P63/mmc Ti2AlC(0001) on Cmcm TiSi2(010) was studied in ML-r²SCAN+rVV10, where its ΔΦ (Ti2AlC relative to TiSi2) equals -0.69 eV. ruthenium dioxide (100)/tantalum hemicarbide (10-10) was studied in ML-r²SCAN+rVV10, where its ΔΦ (RuO2 relative to Ta2C) equals 1.77 eV. Within ML-r²SCAN+rVV10, NdCd(110)/ditantalum nitride (11-2-1) is found to have a ΔΦ (NdCd relative to Ta2N) of -0.87 eV. molybdenum(110)/ScPd3(100) was studied in ML-r²SCAN+rVV10, where its ΔΦ (Mo relative to ScPd3) equals -0.05 eV. Within ML-r²SCAN+rVV10, Zr3Te(110)/copper(100), coincidence cell 3 is found to have a ΔΦ (Zr3Te relative to Cu) of -1.14 eV. Co2FeAl(110)/gold(111) was studied in ML-r²SCAN+rVV10, where its ΔΦ (Co2FeAl relative to Au) equals -0.44 eV. titanium(0001)/zirconium nitride (100) was studied in ML-r²SCAN+rVV10, where its ΔΦ (Ti relative to ZrN) equals 2.52 eV. Within ML-r²SCAN+rVV10, scandium monoselenide (100)/palladium(111), coincidence cell 2 is found to have a ΔΦ (ScSe relative to Pd) of -2.30 eV.